Estimated by a model fitted to DFT

With ML-predicted r2SCAN+rVV10, we obtain for Co(111) [Fm3̄m] deposited on Ti(101̄0) [P6₃/mmc] a work of separation per unit area of 4.91 J/m².